Estimates, from a fitted model

Columns: ML-estimated thermal conductivity λ [W m⁻¹ K⁻¹]; ML-estimated volume per atom [Å³ per atom]; ML-estimated Debye characteristic temperature [K]; ML-estimated bulk modulus [gigapascals]; ML-estimated Young's modulus [GPa]
Sm₃Ga₅S₁₂: 1.52 21.9 305 63 77
Ca₁.₂₅Yb₀.₇₅MgBi₂: 1.44 30.1 188 39.8 59
Si2.7Ge0.3N3.71O0.22: 20.2 11.31 869 207 290
ZnCd₃FeSiTe₇: 0.95 30.0 176 37.9 43
Ca0.96Co0.04CO3: 2.66 11.62 508 78 90
GaAg₄B₃Se₂S₆: 0.480 18.56 246 67 57
Ca₀.₉₉₉Mn₀.₀₀₁F₂.₀₀₁: 10.0 13.59 516 84 110
SnPPbS₃F: 0.64 22.9 187 26.3 34
Bi₁.₄Sb₀.₆S₃: 0.74 24.9 194 34.2 44
Li3SmBr6 (R-3): 0.64 26.5 178 19.6 27
GaFeSb2O6 (R-3): 2.52 13.64 344 74 100
P2BAg3: 3.01 16.52 216 75 62
Zn₈Sn₃Ge: 26.8 20.0 260 60 75
PdCl (palladium(I) chloride): 5.7 20.4 171 35.2 31
Cu₈GeTe₆: 1.12 21.8 211 57 59
KBi₅Te₃S₅: 0.63 29.6 170 35.6 44
BaH4SO6: 1.08 11.44 292 33.7 33
KCe₂As₃O₁₂: 3.18 15.00 344 61 79
Pr₃C₆N₁₁: 4.14 13.87 373 72 90
Sc2CuO4 (Fd-3m): 6.8 11.15 532 166 180
Ce₆PC₃N₉Cl₆: 2.49 17.96 296 67 77
SrSc₆Te₁₀: 1.38 29.6 226 44.2 64
MgBiRu: 9.8 20.1 233 84 110
Al₀.₆₉Ga₀.₃₁N: 30.0 10.74 808 204 300
Ba₀.₇₅La₀.₀₀₁F₂.₂₅: 1.64 15.63 257 53 56
CsAlSe₂: 1.04 33.7 137 15.8 18
V₂Se₅: 1.67 20.5 219 43.7 51
AlSiAgS₄: 0.89 21.4 292 44.1 56
Ca2In5P5: 3.57 24.4 298 61 90
IrPd3: 71 14.46 311 225 210
Ce₃Y₅Al: 1.82 31.5 179 37.8 48
Li₀.₀₀₆Tl₀.₆₈Ag₀.₂₉₄GeTe₂: 0.420 29.8 148 28.9 33